# Values estimated by a neural network for possibly hypothetical materials (not simulated directly)

ML-DFT-r2SCAN gives the (101) surface of Sr2ScO3F (space group P4/nmm) (from the bulk band edges) a valence band maximum below the vacuum level of 4.62 eV. ML-r2SCAN+U gives BaPbSi2O6 (space group Cmcm) a formation energy of -2.90 eV atom⁻¹. ML-DD-RSH-CAM predicts that an O monovacancy (VO) in Li₂ZnSiO₄ (space group No. 14) (remark: further charges may be stable) has a (+/0) level relative to the valence band maximum of 4.43 eV. ML-DFT-r2SCAN predicts that B in Ru at 800 K has a Gibbs energy of GB segregation of -1.60 eV.